Predictions of a model fitted to DFT for known or invented materials (not simulated directly).

We ran ML-DFT (r2SCAN) on the neutral V_Ni defect in LaNaNi [Cmcm, #63] (Ni-rich chemical potentials) and found that its defect formation enthalpy ΔHf is 0.48 eV.
When the neutral V_Bi defect in Au2Bi2Rb [C2/m, #12] (Bi-rich chemical potentials) is calculated with ML-r2SCAN+rVV10, the defect formation enthalpy ΔHf is 0.83 eV.
When the neutral V_S defect in CdMgO8S2 [R-3, #148] (S-rich chemical potentials) is calculated with ML-DFT (r2SCAN), the defect formation enthalpy ΔHf is 9.53 eV.
We ran ML-r2SCAN+rVV10 on the neutral V_Ga defect in Ag3Ga3S4Se2 [C2, #5] (Ga-rich chemical potentials) and found that its defect formation enthalpy ΔHf is 4.17 eV.
We ran ML-DFT (r2SCAN) on the neutral V_Cu defect in CuEr4Se3 [Cmmm, #65] (Cu-rich chemical potentials) and found that its defect formation enthalpy ΔHf is 0.67 eV.
When the neutral V_O defect in Ac3Al2O12SrW2 [R-3, #148] (O-rich chemical potentials) is calculated with ML-DFT (r2SCAN), the defect formation enthalpy ΔHf is 5.98 eV.
When the neutral V_Ca defect in CaO6Sb2 [P-31m, #162] (Ca-rich chemical potentials) is calculated with ML-DFT (r2SCAN), the defect formation enthalpy ΔHf is 13.12 eV.
When the neutral V_Y defect in Rh4YZn3 [P4/mmm, #123] (Y-rich chemical potentials) is calculated with ML-DFT (r2SCAN), the defect formation enthalpy ΔHf is 4.67 eV.
When the neutral V_Sb defect in BeSb2Th [P4/nmm, #129] (Sb-rich chemical potentials) is calculated with ML-r2SCAN+rVV10, the defect formation enthalpy ΔHf is 1.45 eV.
When the neutral V_Cr defect in Cr2IrNi6 [Fmmm, #69] (Cr-rich chemical potentials) is calculated with ML-DFT (r2SCAN), the defect formation enthalpy ΔHf is 1.97 eV.
We ran ML-DFT (r2SCAN) on a neutral S vacancy in Ag2CuPS4 [Pmn21] (S-rich) and found that its defect formation enthalpy ΔHf is 1.43 eV.
When a neutral Mo vacancy in Ac2MoO6 [I41/acd] (Mo-rich) is calculated with ML-DFT (r2SCAN), the defect formation enthalpy ΔHf is 12.24 eV.
When the neutral V_In defect in Ba4CuInSb2 [P4/mmm, #123] (In-rich chemical potentials) is calculated with ML-r2SCAN+rVV10, the defect formation enthalpy ΔHf is 0.58 eV.
When the neutral V_O defect in Au3GaO4 [Cmmm, #65] (O-rich chemical potentials) is calculated with ML-r2SCAN+U, the defect formation enthalpy ΔHf is 2.08 eV.
We ran ML-DFT (r2SCAN) on the neutral V_La defect in scheelite-type LaNaO8W2 [I-4, #82] (La-rich chemical potentials) and found that its defect formation enthalpy ΔHf is 15.22 eV.
When a neutral N vacancy in Y3Zr3NbN8 [R-3m] (N-rich) is calculated with ML-DFT (r2SCAN), the defect formation enthalpy ΔHf is 3.64 eV.
We ran ML-DFT (r2SCAN) on the neutral V_Sb defect in Pd2Sb3Tl [P-3m1, #164] (Sb-rich chemical potentials) and found that its defect formation enthalpy ΔHf is 1.19 eV.
We ran ML-DFT (r2SCAN) on the neutral V_Ga defect in FeGa4 [Immm, #71] (Ga-rich chemical potentials) and found that its defect formation enthalpy ΔHf is 0.75 eV.
We ran ML-r2SCAN+U on a neutral Mo vacancy in Ba4PuMoPtO11 [C2] (Mo-rich) and found that its defect formation enthalpy ΔHf is 11.01 eV.
When a neutral Te vacancy in K4FeTe3 [P213] (Te-rich) is calculated with ML-r2SCAN+rVV10, the defect formation enthalpy ΔHf is 3.64 eV.
We ran ML-r2SCAN+rVV10 on a neutral In vacancy in Bi2In3S7 [C2/m] (In-rich) and found that its defect formation enthalpy ΔHf is 0.23 eV.
When the neutral V_S defect in Al2S3 [C2/m, #12] (S-rich chemical potentials) is calculated with ML-r2SCAN+rVV10, the defect formation enthalpy ΔHf is 3.32 eV.
When the neutral V_Al defect in AlO4Sb [Cmm2, #35] (Al-rich chemical potentials) is calculated with ML-DFT (r2SCAN), the defect formation enthalpy ΔHf is 13.62 eV.
We ran ML-DFT (r2SCAN) on the neutral V_Se defect in As3Se4Si3W2 [P-6, #174] (Se-rich chemical potentials) and found that its defect formation enthalpy ΔHf is 3.16 eV.